Estimated by a model fitted to DFT

Crystal	Space group	System	Theory	Remark	Result
bixbyite In2O3	-	nearest-neighbor pair of Ca on the In site and Be at an In site	ML-estimated HSE06	shallow levels aren't counted	+2/+1 level, VBM-referenced 0.17 eV
HfZrO4	Pc	nearest-neighbor pair of an O_i interstitial and antimony on the zirconium site, an ordered alloy	ML-estimated HSE06	-	binding energy (attraction positive) for Sb_Zr(+1) + O_i(+1) → Sb_Zr–O_i(+2) -0.12 eV
diamond cubic Si	Fd-3m	P_Si-Fe_i complex	ML-estimated HSE06	-	energy released by the reaction P_Si(+1) + Fe_i(0) → P_Si–Fe_i(+1) -0.01 eV
ZrO2	P42/nmc	vacancy-mediated S_O (V_O partner) with charge +2, tetragonal	ML-predicted r2SCAN	-	migration barrier 1.55 eV